Properties predicted by machine learning for possibly hypothetical materials (not first-principles results).

Crystal, Symmetry, Theory, Speed of longitudinal sound waves [km s⁻¹]
La2Rh6SiTa, I4mm, ML-r²SCAN, 4.64
Ba3Sc2Mn2Ge6P8, R-3m, ML-r²SCAN, 4.99
Mg4Al6V6Ni13Pt9, Pmmm, ML-r²SCAN, 5.31
Co2Ga5, P6_3/mmc, ML-r²SCAN, 5.36
CoNi3Cu, R3m, ML-r²SCAN, 5.99
Ta2WCr6, C2/m, ML-r²SCAN, 5.39
HfRu3Ga2, P-3m1, ML-r²SCAN, 5.47
Zr2Ti3Ni, R-3m, ML-r²SCAN, 5.39